Compound	Theory	Remark	Work of separation [J/m²]
La2SiO5(10-1) covered by BeTe(111)B	ML-r2SCAN+rVV10	this method failed a lab check	1.2
rhombohedral LaAlO3(11-20) covered by Xe(110), lattice match 2	ML-r2SCAN+rVV10	this method failed a lab check	0.2
Nb2O5(100) covered by Bi2O3(010), lattice match 2	ML-r2SCAN+rVV10	this method failed a lab check	0.8
trigonal GeO2(10-10) covered by K2SiF6(110)	ML-r2SCAN+rVV10	this method failed a lab check	0.5
MnO(100) covered by TiC(100)	ML-r2SCAN+rVV10	this method failed a lab check	2.4
AgCoO2(0001) covered by A15 W(100)	ML-r2SCAN+rVV10	this method failed a lab check	3.3
SiGe(110) covered by SrMg2Bi2(0001)	ML-r2SCAN+rVV10	this method failed a lab check	1.0
Dy2O3(110) covered by ScPdSb(110)	ML-r2SCAN+rVV10	this method failed a lab check	1.2
I41/amd In2S3(001) on C2/c SrGa4O7(110), fit 2	ML-r2SCAN+rVV10	this method failed a lab check	1.2
InF3(11-20) covered by V2AlC(0001)	ML-r2SCAN+rVV10	this method failed a lab check	3.2
P4/nmm BiOCl(001) on Pm-3m BaSnO3(100)	ML-r2SCAN+rVV10	this method failed a lab check	0.5
Ca4As2O(001) covered by PtTe2(0001)	ML-r2SCAN+rVV10	this method failed a lab check	0.6
AlN(11-20) covered by Na3PaF8(110)	ML-r2SCAN+rVV10	this method failed a lab check	1.1
I41md TaP(001) on Fm-3m CsF(100)	ML-r2SCAN+rVV10	this method failed a lab check	0.9
NdGa2(0001) covered by BaNb7O9(001), lattice match 4	ML-r2SCAN+rVV10	this method failed a lab check	2.0
Zn2TiO4(010) [Imma] [spinel (110)] covered by InAs(110)	ML-r2SCAN+rVV10	this method failed a lab check	1.0
NbO(100) covered by Sr2NBr(10-14)	ML-r2SCAN+rVV10	this method failed a lab check	1.9
Pnma MoO3(100) on Fm-3m Ni(100)	ML-r2SCAN+rVV10	this method failed a lab check	1.7
Na2Te(110) covered by SnS2(0001), lattice match 2	ML-r2SCAN+rVV10	this method failed a lab check	0.2
CaTi2O4(001) covered by Ni3P(110)	ML-r2SCAN+rVV10	this method failed a lab check	2.0
Cu3AsS4(110) covered by Pt(111)	ML-r2SCAN+rVV10	this method failed a lab check	1.8
FeP2(101) covered by WN(10-10)	ML-r2SCAN+rVV10	this method failed a lab check	2.1
P63/mmc La(0001) on Pnma CaMnO3(010)	ML-r2SCAN+rVV10	this method failed a lab check	5.6
Fd-3m La2Zr2O7(110) on R-3m KLaO2(0001)	ML-r2SCAN+rVV10	this method failed a lab check	0.9
Fm-3m NdS(100) on P-4m2 AlGaAs2(001) [zincblende (100)]	ML-r2SCAN+rVV10	this method failed a lab check	1.2
MgO(100) covered by PtSi(011), lattice match 2	ML-r2SCAN+rVV10	this method failed a lab check	0.9
Si(100) covered by PtSe2(0001)	ML-r2SCAN+rVV10	this method failed a lab check	0.9
Co2MnAl(100) covered by BaAg5(0001)	ML-r2SCAN+rVV10	this method failed a lab check	2.5
R-3m B6O(0001) on I-42d CuInSe2(101)	ML-r2SCAN+rVV10	this method failed a lab check	2.0
La2SiO5(010) covered by TiSi2(001) [Fddd]	ML-r2SCAN+rVV10	this method failed a lab check	1.1
zinc-blende BN(110) covered by Ba2CaWO6(112)	ML-r2SCAN+rVV10	this method failed a lab check	1.5
CaS(100) covered by InGaSb2(100) [zincblende (110)]	ML-r2SCAN+rVV10	this method failed a lab check	0.3